# Machine-learning estimates for materials that may not exist (not calculations)

Calculations on tetragonal potassium sodium copper bromide (KNaCuBr7) (P4mm) with ML-r²SCAN+rVV10 yield a hole effective mass of 1.3 m_0. Calculations on Sc6In4P3N15 (P21/c) with ML-r2SCAN yield a hole effective mass of 1.6 m_0. Calculations on tetragonal copper indium gallium telluride (Cu2InGaTe4) (I-4) with ML-HSE06 with spin-orbit coupling where it matters, averaged at 300 K, over all directions yield an avg. m_h* at the HSE06 level of 0.4 m_0. With ML-r2SCAN, we obtain for monoclinic sodium calcium uranium sulfide (Na3Ca2US6) (C2/m) a hole effective mass of 23 m_0.